## Pm-3m ScAl3(111) on P4/mmm FeNi(001)
ML-r2SCAN+rVV10 results
remark: this method failed a lab check
W_sep: 4.2 J/m^2

## orthorhombic Sc2Se3 (001)/rhombohedral RbDyO2 (10-14) interface
ML-r2SCAN+rVV10 results
remark: this method failed a lab check
W_sep: 0.9 J/m^2

## fcc Al (111)/pyroxene-type BiGaO3 (100) interface
ML-r2SCAN+rVV10 results
remark: this method failed a lab check
W_sep: 1.6 J/m^2

## orthorhombic InVO4 (010)/hexagonal SrAgP (10-10) interface
ML-r2SCAN+rVV10 results
remark: this method failed a lab check
W_sep: 1.2 J/m^2

## rhombohedral RhF3 (01-12)/hexagonal Zr3Al3C5 (0001) interface
ML-r2SCAN+rVV10 results
remark: this method failed a lab check
W_sep: 3.9 J/m^2

## cubic VN (100)/cubic KHgF3 (100) interface
ML-r2SCAN+rVV10 results
remark: this method failed a lab check
W_sep: 2.3 J/m^2

## Cmcm TaB(010) on Fd-3m ZnAl2O4(111)
ML-r2SCAN+rVV10 results
remark: this method failed a lab check
W_sep: 3.6 J/m^2

## orthorhombic Y3TaO7 (010)/hexagonal CaP (10-10) interface
ML-r2SCAN+rVV10 results
remark: this method failed a lab check
W_sep: 1.5 J/m^2

## cubic ZrN (100)/orthorhombic Bi2GeO5 (100) interface
ML-r2SCAN+rVV10 results
remark: this method failed a lab check
W_sep: 2.5 J/m^2

## fcc Pd (100)/cubic Si (110) interface
ML-r2SCAN+rVV10 results
remark: this method failed a lab check
W_sep: 4.5 J/m^2

## rhombohedral MgCN2 (01-12)/cubic C (100) interface
ML-r2SCAN+rVV10 results
remark: this method failed a lab check
W_sep: 1.4 J/m^2

## P3121 AlPO4(10-10) on P213 CoSi(111)
ML-r2SCAN+rVV10 results
remark: this method failed a lab check
W_sep: 1.0 J/m^2

## rock-salt LiF (100)/cubic LaAlO3 (100) interface
ML-r2SCAN+rVV10 results
remark: this method failed a lab check
W_sep: 1.2 J/m^2

## monoclinic Pd5B2 (100)/cubic C (110) interface
ML-r2SCAN+rVV10 results
remark: this method failed a lab check
W_sep: 3.6 J/m^2

## Fm-3m ThN(100) on Im-3m Cs(110)
ML-r2SCAN+rVV10 results
remark: this method failed a lab check
W_sep: 0.4 J/m^2

## rhombohedral La4Ti3O12 (10-14)/kesterite Cu2ZnSnS4 (100) interface, fit 2
ML-r2SCAN+rVV10 results
remark: this method failed a lab check
W_sep: 0.8 J/m^2

## cubic Sc4C3 (100)/TiSi2-type RuAl2 (111) interface
ML-r2SCAN+rVV10 results
remark: this method failed a lab check
W_sep: 2.9 J/m^2

## orthorhombic Sr3Sn2O7 (100)/cubic TiN (100) interface
ML-r2SCAN+rVV10 results
remark: this method failed a lab check
W_sep: 1.2 J/m^2

## cubic YP (100)/tetragonal Hf3Si2 (110) interface
ML-r2SCAN+rVV10 results
remark: this method failed a lab check
W_sep: 2.4 J/m^2

## bcc Li (100)/orthorhombic LaRh (001) interface
ML-r2SCAN+rVV10 results
remark: this method failed a lab check
W_sep: 1.5 J/m^2

## F-43m AlP(110) on Cmme Pb2OClF(010)
ML-r2SCAN+rVV10 results
remark: this method failed a lab check
W_sep: 0.6 J/m^2

## rhombohedral Bi (01-12)/cubic SrO (100) interface, fit 2
ML-r2SCAN+rVV10 results
remark: this method failed a lab check
W_sep: 0.4 J/m^2

## rhombohedral LiRhO2 (0001)/trigonal CaCd2As2 (0001) interface
ML-r2SCAN+rVV10 results
remark: this method failed a lab check
W_sep: 1.0 J/m^2

## tetragonal TaAs (103)/tetragonal Sm2O2Te (102) interface
ML-r2SCAN+rVV10 results
remark: this method failed a lab check
W_sep: 0.8 J/m^2

## hexagonal In2Se3 (10-10)/orthorhombic SrV2O6 (100) interface
ML-r2SCAN+rVV10 results
remark: this method failed a lab check
W_sep: 0.3 J/m^2

## rhombohedral KErS2 (10-14)/orthorhombic Sn2S3 (001) interface
ML-r2SCAN+rVV10 results
remark: this method failed a lab check
W_sep: 0.4 J/m^2

## fluorite-type NiSi2 (111)/rhombohedral Sb2TeSe2 (0001) interface
ML-r2SCAN+rVV10 results
remark: this method failed a lab check
W_sep: 0.5 J/m^2

## cubic KCl (100)/monoclinic SrSiO3 (11-1) interface, fit 3
ML-r2SCAN+rVV10 results
remark: this method failed a lab check
W_sep: 0.4 J/m^2

## fcc Pt (111)/tetragonal Li2CN2 (101) interface
ML-r2SCAN+rVV10 results
remark: this method failed a lab check
W_sep: 0.9 J/m^2

## hexagonal Mg (10-11)/orthorhombic Ca2Si (011) interface
ML-r2SCAN+rVV10 results
remark: this method failed a lab check
W_sep: 1.1 J/m^2

## Pnma PtGe(101) on Fm-3m CoSi2(110)
ML-r2SCAN+rVV10 results
remark: this method failed a lab check
W_sep: 2.9 J/m^2

## Fm-3m Mg2Sn(111) on P63/mmc BN(0001)
ML-r2SCAN+rVV10 results
remark: this method failed a lab check
W_sep: 0.3 J/m^2